Estimates for ideal, clean interfaces

Fm-3m Co2MnGa(100) on C2/m Al2O3(100) / ML-estimated r2SCAN+rVV10 (remark: this method failed a lab check: work of separation) / W_sep 1.12 J m⁻²
cubic PrH2 (111) on top of rhombohedral Bi (01-12) / ML-estimated r2SCAN+rVV10 / W_sep 1.07 J m⁻²